{"formula": "MgS₀.₁₈₇₅Se₀.₈₁₂₅/MgS₀.₅Te₀.₅ heterojunction, (001) orientation, at the in-plane lattice constant of AlP", "xc": "ML-HSE06 + spin-orbit coupling", "remark": "this method failed a lab check", "electron barrier from MgS₀.₁₈₇₅Se₀.₈₁₂₅ into MgS₀.₅Te₀.₅ [eV]": 0.01}
{"formula": "InPt₆Sc₅", "sg": "Amm2", "xc": "ML-DFT (PBEsol)", "intrinsic resistivity at 300 K [micro-ohm cm]": 22.1}